Surrogate-model predictions for real and hypothetical materials (not calculations):

When an I substitutional on O in Al2O3 (No. 167) is calculated with ML-r²SCAN with HSE06 band edges (remark: further charges may be stable), the ε(+/0) − E_v is 5.98 eV.

We ran ML-DD-RSH-CAM on N on S's site in SiS2 (P21/c) (remark: further charges may be stable) and found that its ε(+/0) − E_v is 1.11 eV.

We ran ML-DD-RSH-CAM on a Si antisite on the Mg site in MgSiSe3 (No. 15) (remark: further charges may be stable) and found that its ε(+/0) − E_v is 1.40 eV.

We ran ML-HSE06 on a N substitutional on S in Li3VS4 (No. 31) (remark: further charges may be stable) and found that its ε(+/0) − E_v is 0.58 eV.